Estimated by a model fitted to DFT

estimated r²SCAN+rVV10 gives SrNb2O6 (010) (P2_1/c)/CuGaSe2 (110) (I-42d) a W_sep of 0.53 J m-2.
estimated r²SCAN+rVV10 gives Fdd2 Y3Ge5(010) on P-3m1 Ta2C(01-11) a W_sep of 2.42 J m-2.
estimated r²SCAN+rVV10 predicts that B13C2 (0001) (R-3m)/PaIr3 (111) (Pm-3m) has a W_sep of 5.24 J m-2.
estimated r²SCAN+rVV10 predicts that ZrTe (11-20) (P-6m2)/Ta (110) (Im-3m) has a W_sep of 2.7 J m-2.
estimated r²SCAN+rVV10 gives Cmce Ba2PdF6(100) on P4/nmm AgLaOS(001) a W_sep of 0.58 J m-2.
estimated r²SCAN+rVV10 gives ZrN (100) (Fm-3m)/LaMg (110) (Pm-3m) a W_sep of 1.91 J m-2.
estimated r²SCAN+rVV10 gives the interface between Ga (010) and RuB2 (210) (remark: this method has passed no lab check, and failed one on pairs that react) a W_sep of 2.4 J m-2.
estimated r²SCAN+rVV10 gives Sr2B2O5 (001) (P2_1/c)/Cu2SiSe3 (010) (Cc) a W_sep of 1.14 J m-2.
estimated r²SCAN+rVV10 gives MnSb (10-10) (P6_3/mmc)/Ti5Se4 (110) (I4/m) a W_sep of 0.93 J m-2.
estimated r²SCAN+rVV10 gives Zr2Ni (110) (I4/mcm)/MnIr (110) (P4/mmm) a W_sep of 4.45 J m-2.
estimated r²SCAN+rVV10 gives NiSi (001) (Pnma)/Bi4Se3 (0001) (R-3m) a W_sep of 0.87 J m-2.
estimated r²SCAN+rVV10 predicts that NbN (10-10) (P-6m2)/Os (0001) (P6_3/mmc) has a W_sep of 3 J m-2.
estimated r²SCAN+rVV10 gives HoHg (100) (Pm-3m)/Co2AlSi2 (01-11) (P-3m1) a W_sep of 3.17 J m-2.
estimated r²SCAN+rVV10 gives PbI2 (0001) (P6_3mc)/Rb2Te (111) (Fm-3m) a W_sep of 0.16 J m-2.
estimated r²SCAN+rVV10 predicts that Ra (110) (Im-3m)/Cu3Al (001) (Pmmn) has a W_sep of 1.93 J m-2.
estimated r²SCAN+rVV10 gives R-3m Bi(01-12) on P213 FeSi(110) (remark: this method failed a lab check: work of separation) a W_sep of 1.54 J m-2.